Estimated by a model fitted to DFT

| compound | system | functional | binding energy, neutral complex from neutral partners [eV] |
|---|---|---|---|
| rock-salt MgO | As occupying one O site in the first coordination shell of a single Lu atom replacing Mg | ML-HSE06 | 4.11 |